# Predictions of a model fitted to DFT for materials that may not exist (not first-principles results)

Nb (110) contact to single-layer SnSe<sub>2</sub> by ML-r²SCAN+rVV10 -> unrelaxed work of separation 6.89 J/m²
β-Al<sub>x</sub>In<sub>1−x</sub>GaO<sub>3</sub> (x = 0.75)/β-Al<sub>x</sub>In<sub>1−x</sub>GaO<sub>3</sub> (x = 0.5) heterostructure, coherently strained to (010)-oriented β-Al<sub>0.25</sub>Ga<sub>1.75</sub>O<sub>3</sub> by an ML model of a dielectric-dependent hybrid + spin-orbit coupling (remark: this method failed a lab check) -> hole barrier from the first layer into the second -0.21 eV
Cs<sub>10</sub>SrSn<sub>12</sub> (I-43m) by ML-r²SCAN+rVV10 -> formation energy -0.42 eV/atom
β-Al<sub>0.75</sub>In<sub>0.5</sub>Ga<sub>0.75</sub>O<sub>3</sub>/β-Al<sub>x</sub>In<sub>1−x</sub>GaO<sub>3</sub> (x = 0.75) heterostructure, coherently strained to (010)-oriented β-Al<sub>1.25</sub>Ga<sub>0.75</sub>O<sub>3</sub> by an ML model of a dielectric-dependent hybrid + spin-orbit coupling (remark: this method failed a lab check) -> electron barrier from the first layer into the second 0.67 eV
iron digermanide (Pmmm) by ML-r2SCAN -> phonon-limited resistivity at 300 K 51 μΩ cm
copper (Fm-3m), dilute Ti impurity by ML-r2SCAN -> heat of solution from its element 0.26 eV
AuBO<sub>3</sub> (P2<sub>1</sub>/m) by ML-r2SCAN -> static dielectric constant 6.7
RhPb<sub>2</sub> on ZnO (000-1) by ML-r²SCAN with HSE06 band edges (remark: this method failed a lab check) -> electron barrier 0.80 eV
Cd<sub>4</sub>Hg<sub>2</sub>Se<sub>3</sub>S<sub>3</sub> (P-1) by ML-r²SCAN+rVV10 -> mean lattice thermal conductivity with one isotope of each element at 300 K by the Boltzmann equation in r2SCAN 0.66 W/(m K)
crystalline ScWN<sub>2</sub> gate electrode on ZrO<sub>2</sub>, interfacial oxygen 2 nm⁻² by ML-r2SCAN (remark: a learned potential made the glass) -> unrelaxed work of separation 4.18 J/m²
CdBeO2 (Pna21) by ML-HSEsol (remark: without LO-TO splitting) -> highest zone-center phonon frequency 788 cm-1
SrCa<sub>3</sub>Ga<sub>2</sub>Sb<sub>2</sub>N<sub>8</sub>(101) slab (I4/mmm) by ML-r2SCAN -> surface energy 1.06 J/m2
OBi<sub>2</sub>Se<sub>4</sub> (R-3m), temperature: 300 by ML-r²SCAN+rVV10 -> mean lattice thermal conductivity with one isotope of each element at 300 K by the Boltzmann equation in r2SCAN 1.37 W/(m K)
amorphous Zr0.9Mg0.1O1.9 on InSb by ML-r²SCAN with hybrid band edges (remark: a learned potential made the glass; this method failed a lab check) -> electron barrier 2.78 eV
SrGa<sub>4</sub>Se<sub>7</sub> (Pmn2<sub>1</sub>) by ML-r²SCAN+rVV10 -> formation energy -0.95 eV/atom
Cs3ReH8 (I-42m), at 300 K by ML-r2SCAN -> isotopically pure lattice thermal conductivity 1.16 W/(m K)